Estimates for ideal, clean interfaces

When BiFeO$_{3}$ (11$\bar{2}$0) deposited on ScPtSb (110) is calculated with estimated r²SCAN+rVV10, the work of interfacial separation is 1.85 J/m^2.
We ran estimated r²SCAN+rVV10 on Ni (001)/Pt-terminated delafossite-structured PtCoO$_{2}$ (0001) (remark: this method has passed no lab check, and failed one on pairs that react) and found that its work of separation (WoS) is 5.83 J/m^2.
We ran estimated r²SCAN+rVV10 on K(110) on ZrO2(−111) (baddeleyite structure) (remark: this method failed a lab check: a work of adhesion's change between two substrates) and found that its work of separation (WoS) is 0.56 J/m^2.
When Sn (100) deposited on Al (100) is calculated with estimated r²SCAN+rVV10, the work of interfacial separation is 1.27 J/m^2.
We ran estimated r²SCAN+rVV10 on RuAl (100) deposited on HoTl (110) and found that its work of interfacial separation is 4.07 J/m^2.
When Sr (001)/C49-structured ZrSi$_{2}$ (001) is calculated with estimated r²SCAN+rVV10 (remark: this method has passed no lab check, and failed one on pairs that react), the work of separation (WoS) is 1.52 J/m^2.
When P6_3/mmc cadmium(10-10) on a Pnma lanthanum chromite (100) substrate is calculated with estimated r²SCAN+rVV10 (remark: this method failed a lab check: work of separation), the work of interfacial separation is 0.9 J/m^2.
We ran estimated r²SCAN+rVV10 on I4/mcm CuAl2(101) on I4/mcm W5Si3(100) and found that its work of interfacial separation is 3.19 J/m^2.